Surrogate-model predictions

ML-r2SCAN+rVV10 predicts that an Au(111) [Fm-3m]/BaSe(100) [Fm-3m] stack (remark: this method failed a lab check: work of separation) has a work of separation of 0.82 J/m².

ML-r2SCAN+rVV10 predicts that a Na(100) [Im-3m]/CaS(100) [Fm-3m] stack (remark: this method failed a lab check: work of separation) has a work of separation of 0.44 J/m².

ML-r2SCAN+rVV10 gives a TiPtGe(100) [F-43m]/BaBiO3(111) [C2/m] stack a work of separation of 2.83 J/m².

ML-r2SCAN+rVV10 gives a W(110) [Pm-3n]/LaS(100) [Fm-3m] stack a work of separation of 2.2 J/m².

ML-r2SCAN+rVV10 gives a MnPt(101) [P4/mmm]/Ta(110) [Im-3m] stack a work of separation of 4.51 J/m².

ML-r2SCAN+rVV10 gives a Ti5Se4(110) [I4/m]/MgTe2(100) [Pa-3] stack (remark: this method failed a lab check: work of separation) a work of separation of 0.47 J/m².

ML-r2SCAN+rVV10 predicts that a ZrSi(111) [Cmcm]/TbTe(100) [Fm-3m] stack has a work of separation of 1.24 J/m².

ML-r2SCAN+rVV10 predicts that Pm-3m TiTc(110) on P4/mmm SrNb4O6(001) has a work of separation of 1.84 J/m².

ML-r2SCAN+rVV10 gives an YSb(100) [Fm-3m]/ZrO2(111) [Fm-3m] stack (remark: this method failed a lab check: work of separation) a work of separation of 0.87 J/m².

ML-r2SCAN+rVV10 predicts that a TaNi2(112) [I4/mmm]/NiSi(111) [Pnma] stack has a work of separation of 4.33 J/m².

ML-r2SCAN+rVV10 gives a W2B(101) [I4/mcm]/GaAs(100) [F-43m] stack (remark: this method failed a lab check: work of separation) a work of separation of 2.66 J/m².

ML-r2SCAN+rVV10 gives P42/ncm AuI(001) on F-43m ScPtSb(110) a work of separation of 0.71 J/m².

ML-r2SCAN+rVV10 predicts that a Ti2C(111) [Fd-3m]/K3Sb(0001) [P6_3/mmc] stack (remark: this method failed a lab check: work of separation) has a work of separation of 0.83 J/m².

ML-r2SCAN+rVV10 predicts that Cmcm BaPd(111) on P-6m2 TaN(10-10) has a work of separation of 1.62 J/m².

ML-r2SCAN+rVV10 predicts that Im-3m Na(100) on R-3m KLaTe2(10-14) (remark: this method failed a lab check: work of separation) has a work of separation of 0.35 J/m².

ML-r2SCAN+rVV10 gives a ZrRh3(100) [Pm-3m]/RbF(100) [Fm-3m] stack (remark: this method failed a lab check: work of separation) a work of separation of 0.97 J/m².